These calculated values have been blurred a little, so none is exact.

For the hole barrier of CoAl on ZnO(0001) (remark: this method failed its lab check), approximate r2SCAN with HSE06 band edges yields 3.3 eV.
Approximate r2SCAN with HSE06 band edges | a Sr contact on Si(111) | hole barrier | 0.82 eV
Our approximate r2SCAN with HSE06 band edges estimate of the hole barrier for an IrGe contact on Ga₂AsP(001) (remark: this method failed a lab check: a barrier's change between two contacts on one III–V crystal; this method failed a lab check: a barrier's change between two nitrides or other such compounds on Si or Ge) is -0.4 eV.
For the hole barrier of Cmcm ZrSi(010) on Pm-3m SrTiO3(100) (remark: this method failed a lab check: a barrier's change between two metals on one substrate), approximate r2SCAN+rVV10 with HSE06 band edges yields 2.26 eV.
The predicted hole barrier for P63/mmc Hf(10-10) on C2/c LiTa3O8(010) (remark: this method failed a lab check: a barrier's change between two metals on one substrate), using approximate r2SCAN+rVV10 with HSE06 band edges, is 4.49 eV.
Using approximate r2SCAN+rVV10 with HSE06 band edges, we find that the hole barrier for I4/mmm Pt₂Si(112)/I4/mmm Bi₂O₂Se(103) (remark: this method failed a lab check: a barrier's change between two metals on one substrate) is 0.71 eV.
Note on a Pt₃Sn contact on InP(100) (remark: this method failed its lab check): hole barrier with approximate r2SCAN with HSE06 band edges is 0.74 eV.
We consider Im3̄m W(100)/P4̄2₁m AgYTe₂(001) (remark: this method failed a lab check: a barrier's change between two metals on one substrate), for which the approximate r2SCAN+rVV10 with HSE06 band edges hole barrier is 1.9 eV.
With approximate r2SCAN+rVV10 with HSE06 band edges, the hole barrier for Fd-3m HfW2(100) on Cmcm InPO4(011) (remark: this method failed a lab check: a barrier's change between two metals on one substrate) is about 4.3 eV.
Note that the approximate r2SCAN+rVV10 with HSE06 band edges hole barrier for Pm-3m TiTc(100) on P-4m2 AlInAs2(100) [zincblende (110)] (remark: this method failed a lab check: a barrier's change between two metals on one substrate) is about 0.82 eV.
The approximate r2SCAN+rVV10 with HSE06 band edges value of the hole barrier for P6̄2m Pd₂Si(112̄1)/Cmc2₁ Si₂N₂O(100) (remark: this method failed a lab check: a barrier's change between two metals on one substrate) is about 3.07 eV.
Within the approximate r2SCAN+rVV10 with HSE06 band edges approximation, the hole barrier for Pm3̄m BaMoO₃(100)/I4/mmm Ba₂HfS₄(001) (remark: this method failed a lab check: a barrier's change between two metals on one substrate) takes the value about 1.6 eV.
Applied to a PdBi₂ contact on InAlAs₂(001) (remark: this method failed its lab check), approximate r2SCAN with HSE06 band edges gives the hole barrier as about 1.13 eV.
Result for Fm3̄m Al(111)/R3̄m BaGeF₆(112̄0) (remark: this method failed a lab check: a barrier's change between two metals on one substrate), approximate r2SCAN+rVV10 with HSE06 band edges level, hole barrier: 6.63 eV.
